Machine-learning estimates, not calculations

Calculations on Pnma platinum silicide (100) on Fm-3m lanthanum dihydride (111) with surrogate r2SCAN+rVV10 yield a work of separation (WoS) of 2.5 J/m^2.
Calculations on P4/nmm Ta2Se (001) on P6_3/mmc copper(II) sulfide (0001) with surrogate r2SCAN+rVV10 yield a work of separation (WoS) of 0.71 J/m^2.
With surrogate r2SCAN+rVV10, we obtain for F-43m NbRuSb (110) on Fm-3m magnesium silicide (110) a work of separation (WoS) of 2.53 J/m^2.
With surrogate r2SCAN+rVV10, we obtain for P-31m cadmium metaarsenate (10-10) on P4/nmm barium hydride iodide (001) a work of separation (WoS) of 0.54 J/m^2.